Machine-learned estimates follow: all values approximate what the named method would give, and none is a calculation or measurement. Some random noise has been added.

With the ML-r2SCAN+rVV10 functional, the film-substrate work of separation (including relaxation, with the impurity remaining on the surface where it is more stable) for HfC(001) (rock salt structure) coated with Ti(0001), with Cr at an areal density of 7.5 nm^-2 at the boundary (remark: this method has passed no lab check, and failed one on pairs that react) works out to about 4.5 J/m2.
Modelling the Os(0001)/Co2Si-type Ni2Si(210) stack with 1.0e15 atoms/cm² of Cr between the layers (remark: not checked against measurements) with ML-r2SCAN, one finds that the relaxed work of separation is 3.58 J/m2.
ML-r2SCAN+rVV10 puts the relaxed work of separation for Mo(110) deposited over N at 0.83 monolayer coverage on B-ended aluminium diboride-type TiB2(0001) (remark: this method has passed no lab check, and failed one on pairs that react) at 2.6 J/m2.
The relaxed separation work (lower of the values for leaving the impurity on the film or on the substrate) obtained with ML-r2SCAN for Mo(110) on zircon-type ScPO4(100) with 3.9 atoms/nm² of O where the two meet (remark: not checked against measurements) is 0.81 J/m2.
In the case of the Sn(100)/ZnWO4(010) (wolframite structure) interface after the addition of an amount of O equivalent to 1.10 ML (remark: this method failed a lab check: a work of adhesion's change between two substrates), the work of separation after relaxation from ML-r2SCAN+rVV10 is 0.30 J/m².
If you need the relaxed interfacial work of separation for a film of CuPd(110) on Sr-ended cubic perovskite-type SrVO3(001) with H at a coverage of 2/3 ML at the interface (remark: this method has passed no lab check, and failed one on pairs that react), ML-r2SCAN+rVV10 gives 1.16 J/m².
The ML-r2SCAN data give the relaxed adhesion energy (work per area to split the interface, minimized over which surface keeps the impurity) for the Sb(0001)/TiSi(210) (FeB structure) interface after the addition of 0.89 ML of H (remark: not checked against measurements) as 0.53 J/m².
With exchange and correlation described by ML-r2SCAN+rVV10, the interfacial work of separation (both surfaces relaxed, impurity retained by the one that binds it more strongly) for a film of Pt(001) on TiO2(100) (rutile structure) with an amount of F equivalent to 2/3 ML at the interface (remark: this method failed a lab check: a work of adhesion's change between two substrates) is 1.5 J/m2.
Modelling N-ended TaN(11-21) (ε-TaN structure) covered first with B at an areal density of 9.5 nm^-2 and then with Na(110) (remark: not checked against measurements) with ML-r2SCAN, one finds that the relaxed separation work is 1.51 J/m².
The ML-r2SCAN relaxed separation energy per unit area for Pb(001) on B-ended NbB2(0001) (aluminium diboride structure) with an amount of H equivalent to 1.38 ML trapped beneath the film (remark: not checked against measurements) is 0.0 J/m².
Based on ML-r2SCAN+rVV10, the work of separation after relaxation for the Ti(0001)/rutile-type ZnF2(100) boundary decorated with 2.7 atoms/nm² of F (remark: this method has passed no lab check, and failed one on pairs that react) is estimated at 2.9 J/m2.
Density functional theory with ML-r2SCAN+rVV10 puts the interfacial work of separation for the Sb(0001)-on-LaPO4(010) (monazite structure) interface carrying a sheet density of 2.3e14 N atoms per cm² (remark: this method failed a lab check: a work of adhesion's change between two substrates) at 0.4 J/m2.
For the CuAu(101)/SnO2(101) (rutile structure) interface with 2.9 atoms of H per square nanometre (remark: not checked against measurements), ML-r2SCAN gives the interfacial work of separation (both surfaces relaxed, impurity retained by the one that binds it more strongly) as about 1.0 J/m².
